Machine-learning estimates, not calculations

Compound; Case; Method; Result
antiferrodistortive strontium titanate; Fe_Ti–Ni_i pair; ML-estimated HSE06; binding energy (positive if they attract) (Fe_Ti(+1) + Ni_i(+2) → Fe_Ti–Ni_i(+3)) 0.07 eV
magnesium oxide; S_O–Vac_O pair; ML-estimated HSE06; binding energy (positive if they attract) (S_O(0) + v_O(+1) → S_O–v_O(+1)) 0.32 eV
zinc oxide; C_O–Sr_Zn pair; surrogate HSE06; binding energy (positive if they attract) (C_O(-1) + Sr_Zn(0) → C_O–Sr_Zn(-1)) -0.1 eV
silicon; In_Si–Pd_Si pair; ML-predicted HSE06; binding energy (positive if they attract) (In_Si(0) + Pd_Si(+1) → In_Si–Pd_Si(+1)) 1.31 eV